Surrogate-model predictions

* P63/mmc Ru(0001) on Fm-3m La(100): ML-predicted r2SCAN+rVV10 W_sep 3.62 J m-2
* TiAl3 (001) [I4/mmm] on top of VIr3 (100) [Pm-3m]: ML-predicted r2SCAN+rVV10 W_sep 6.49 J m-2
* Fd-3m YNi2(111) on Fm-3m VH2(111): ML-predicted r2SCAN+rVV10 W_sep 2.62 J m-2
* Yb3Si5 (10-11) [P-62m] on top of Mo3Ga (110) [Pm-3n]: ML-predicted r2SCAN+rVV10 W_sep 3.77 J m-2
* Ti5Te4 (100) [I4/m] on top of ScGe (111) [Cmcm]: ML-predicted r2SCAN+rVV10 W_sep 0.8 J m-2
* Pbcn W2C(010) on Pbcn Mo2C(111): ML-predicted r2SCAN+rVV10 W_sep 5.24 J m-2
* ZrGe2 (001) [Cmcm] on top of Ca2Sn (001) [Pnma]: ML-predicted r2SCAN+rVV10 (remark: this method failed a lab check: work of separation) W_sep 1.42 J m-2
* R-3m Bi(01-15) on R-3 CaSnF6(11-20): ML-predicted r2SCAN+rVV10 (remark: this method failed a lab check: work of separation) W_sep 0.31 J m-2